# Learned estimates of DFT results for possibly hypothetical materials

Compound; Space group; Case; Method; Remark; Result
amorphous Hf67In22Ta11 oxide; -; -; ML-r²SCAN+rVV10; a learned potential made the glass; mass density 8.82 g/cm^3
Ag3AsO4; C2/c; -; ML-HSE06; -; optical dielectric constant 4.18
Co1 O5 Sb1 Sr1; C2/c; -; ML-HSE06; -; optical dielectric constant 4.04
(010) Ag2 Cd1 Ge1 S4 surface; Pc; -; ML-r²SCAN; -; surface energy γ 0.27 J/m2
film of ErPt₂ on 3C-SiC(110); -; -; ML-r²SCAN with HSE06 band edges; "this method failed a lab check; 4f levels left out"; electron injection barrier 0.73 eV
two-layer Ag₃SeO₃(OH); -; -; ML-r²SCAN+rVV10; this method failed a lab check; reversible work of separation per unit interface area 0.400 J/m2
K1 O6 Sb2 Ta1; P3̄m1; -; ML-r²SCAN; without LO-TO splitting; highest Γ-point phonon frequency 868 cm-1
(022̄3) N1 V4 surface; P3₁21; -; ML-r²SCAN; -; electron work function 4.09 eV
Cl6 Mg1 Tl1 Y1; R3̄; -; ML-r²SCAN+rVV10; -; me* 2.04 m0
Al1 Cu6 O14 Sm3 Th1; R3̄; -; ML-r²SCAN; -; modulus of rigidity (G) 63 GPa
Au1 Os1 Y2; Fm3̄m; -; ML-r²SCAN, from the Fermi surface; -; mean free-carrier plasma frequency ωpl 5.60 eV
amorphous Al60Si21Hf19 oxide; -; -; ML-r²SCAN; a learned potential made the glass; DC dielectric constant 9.1
non-crystalline Hf₂₄.₄Si₄.₅Zn₃.₁Ti₂.₄O₆₅.₆; -; -; ML-r²SCAN with HSE06's shift; "a learned potential made the glass; this method failed a lab check"; estimated optical band gap (Tauc) 4.50 eV
(0001) Al1 Co5 O8 surface; R3̄m; from the bulk band edges; ML-HSE06; -; ionization potential 5.81 eV
Cu2 F1 P1 S4 Sn1; P2₁2₁2₁; -; ML-r²SCAN and r²SCAN+rVV10; -; static εr 12.6
Re1 S8 Ta1 W2; Cm; -; ML-r²SCAN; -; ε_elec from r2SCAN 11.4
Ba2SO5; Pnma; neutral O vacancy, O-rich; ML-r²SCAN; -; defect formation enthalpy ΔHf 2.82 eV
non-crystalline Si₃₂.₆Ba₄.₈Zr₂.₄O₃₁.₃N₂₈.₉; -; -; ML-r²SCAN with HSE06's shift; "a learned potential made the glass; this method failed a lab check"; estimated optical band gap (Tauc) 4.02 eV
Al4 Ru1 Zr1; Pmma; -; ML-r²SCAN; -; E_form -0.56 eV/atom
Co3 Ru1 Si4; P4/mmm; -; ML-PBEsol; -; modulus of rigidity (G) 93 GPa
NaSr2AlP3; C2/m; -; ML-r²SCAN; -; bulk modulus B 49.4 GPa
Na3AlFe2Mo12O24; P-1; -; ML-r²SCAN+U; -; bulk modulus B 148 GPa
potassium niobate/BaₓSr₁₋ₓZrO₃ (x = 0.5) on LaScO₃(001); -; -; an ML model of a dielectric-dependent hybrid + spin-orbit coupling; this method failed a lab check; ΔEc (second layer relative to the first layer) 2.21 eV
K1 S10 Sn4 Y1; P2₁3; -; ML-r²SCAN+rVV10; -; E_form -0.88 eV/atom
K1 O2 Pt1; Cmcm; -; ML-r²SCAN and HSE06; -; static εr 8.8
(011̄8) Hf2 N4 Ta1 Y1 surface; R3̄m; -; ML-r²SCAN; -; electron work function 2.01 eV
non-crystalline germanium-antimony-selenium (44 at.% Ge, 14 at.% Sb and 42 at.% Se); -; -; ML-r²SCAN+rVV10; a learned potential made the glass; formation energy per atom -0.06 eV/atom
(001) perovskite SrRhO₃ surface; Pnma; -; ML-r²SCAN; -; surface energy γ 1.26 J/m2
As2 O8 Zn3; P2₁/c; F dopant on an O site, in the growth that favours it most; ML-r²SCAN with HSE06 band edges; further charges may be stable; E_form (EF at midgap) 0.46 eV
Ba1 F6 Sn1; R3̄; Co dopant on a Sn site; ML-DD-RSH-CAM; further charges may be stable; (0/−) thermodynamic transition level above the valence band edge 5.25 eV
Ba1 O5 Pd1 Sc2; Immm; -; ML-r²SCAN+U; -; E_form -2.97 eV/atom
(111) As1 Hf1 Ir1 surface; F4̄3m; -; ML-RPBE; -; hydrogen adsorption energy calculated with the RPBE functional -0.57 eV